Estimated by a model fitted to DFT

## HfO2 (Pca21), W at a site normally held by Hf immediately neighbouring substitutional B on the Hf site
ML-estimated HSE06 results
remark: shallow levels aren't counted
ε(+1/0) above the valence band maximum: 3.37 eV